Task: estimate the ML-r²SCAN result for Ta2CoMo (Fm-3m).
Answer: reflectance (633 nm) 55.5 %

Q: What does ML-r²SCAN + SOC give for CsGd(SeO3)F2 (P2_1/c)?
A: The conduction spin splitting coefficient α is 0.0000 eV Å.

Q: What does ML-r²SCAN give for La3MgInS7 (P6_3)?
A: The mean longitudinal polar phonon is 35.0 meV.

Task: estimate the ML-r²SCAN+rVV10 result for TaTiCTe2 (P3m1).
Answer: elastic constant (C11) 206 GPa

Q: What does ML-r²SCAN+U give for Mn8S13F3 (P1)?
A: The spin polarisation of current is 96 %.

Task: estimate the ML-r²SCAN result for TiMn2Co2 (I4/mmm).
Answer: wavelength (dip in reflectance) 500 nm

Q: What does ML-r²SCAN give for NbGa3B2 (Pm)?
A: The vibrational free energy (200 K) is 40.9 meV/atom.

Task: estimate the ML-r²SCAN result for Sc3TaMnCo6Ge2 (P-6m2).
Answer: lead of parallel spins over the best other order -20 meV per magnetic atom

Q: What does ML-r²SCAN give for a neutral O vacancy in La2PtO4 (Cmce)?
A: The change of the net moment by a vacancy is 0.001 μB.

Task: estimate the ML-r²SCAN+rVV10 result for CoSn2Te3 (P3).
Answer: lead of parallel spins over the best other order -5 meV per magnetic atom

Q: What does ML-r²SCAN+U and HSE06 give for Ni3WO6 (R3)?
A: The elastic constant (C13) is 129 GPa.

Task: estimate the ML-r²SCAN+rVV10 result for Bi6SnSr10 (P-1).
Answer: estimated gap slope with log volume 0.39 eV